According to ML-r2SCAN, Y₄C₂BiSn (P-6m2) has a plasma frequency of 4.23 eV.
At the ML-r2SCAN level, Nb₃V₃Ni₄As₈Ru₄ (Cmmm) shows a plasma frequency of 1.86 eV.
According to ML-r2SCAN, OY₃Cu₄ (R-3m) has a plasma frequency of 3.78 eV.
According to ML-r2SCAN, ScCuPtAu (F-43m) has a plasma frequency of 6.07 eV.
According to ML-r2SCAN, Y₂NiPd (Cmmm) has a plasma frequency of 4.87 eV.
According to ML-r2SCAN, ZrSn₃ (Pm) has a plasma frequency of 3.25 eV.
At the ML-r²SCAN+U level, Ba4Ni11Ir6O34 (P-1) shows a plasma frequency of 0.57 eV.
According to ML-r2SCAN, Mg₃Co₄ZnSnGe₃ (P4/nmm) has a plasma frequency of 3.63 eV.
At the ML-r²SCAN, from the Fermi surface level, SrPd₂Ga (Pmmn) shows a mean plasma frequency of 4.70 eV.
At the ML-r2SCAN level, Ti₃Rh₃Pb₂In (P2₁/m) shows a plasma frequency of 1.90 eV.
According to ML-r2SCAN, Y₃ZrAl₈Cu₁₂ (P-6m2) has a plasma frequency of 3.60 eV.
At the ML-r2SCAN level, Y2VGe5Si2 (P4/mbm) shows a plasma frequency of 2.86 eV.
According to ML-r2SCAN, Sc₇Mg (I4/mmm) has a plasma frequency of 1.87 eV.
At the ML-r2SCAN level, W₃MoCr₄ (P4/mmm) shows a plasma frequency of 5.29 eV.
According to ML-r2SCAN, TiPt₅Cd₂ (P4/mmm) has a plasma frequency of 3.44 eV.
According to ML-r2SCAN, InTaMn₄ (F-43m) has a plasma frequency of 2.06 eV.
At the ML-r2SCAN level, Ba₃LaNiAs₂Pd₈ (P-6m2) shows a plasma frequency of 2.59 eV.
At the ML-r2SCAN level, YZn5Cu12Pt6 (Pmc21) shows a plasma frequency of 4.37 eV.
According to ML-r2SCAN, Y2AuZn7 (P-4m2) has a plasma frequency of 5.92 eV.
According to ML-r2SCAN, YbGa₄Ge₂ (I4cm) has a plasma frequency of 3.87 eV.
According to ML-r²SCAN+rVV10, Y₈CuAs₃Te₄ (R-3m) has a plasma frequency of 2.09 eV.
At the ML-r2SCAN level, TiPSe (Immm) shows a plasma frequency of 1.23 eV.
According to ML-r2SCAN, In2GaGeAs4Au8 (P-4m2) has a plasma frequency of 4.71 eV.
At the ML-r2SCAN level, CaPt5 (P6/mmm) shows a plasma frequency of 5.21 eV.